Surrogate-model predictions

| formula | symmetry | system | method | remark | result |
|---|---|---|---|---|---|
| HfZrO4 (hafnium zirconate) | Pc, #7 | interstitial lithium adjacent to an indium atom occupying a zirconium lattice site, ordered arrangement of the alloy atoms | estimated HSE06 hybrid DFT | shallow levels aren't counted | transition level above valence band (0/-2) 5.33 eV |
| SiC (carborundum) | F-43m, #216 | rhenium–vacancy pair moving on the carbon sublattice, 3C, +1 charge state | estimated HSE06 hybrid DFT | - | migration barrier 5.94 eV |
| Si (elemental silicon) | Fd-3m, #227 | interstitial vanadium diffusion, diamond-cubic, +1 charge state | surrogate r2SCAN meta-GGA | - | migration barrier 1.18 eV |
| α-quartz silicon(IV) oxide | P3_221, #154 | interstitial lithium adjacent to the oxygen vacancy | ML-estimated HSE06 hybrid DFT | shallow levels aren't counted | transition level below conduction band (0/-1) 1.15 eV |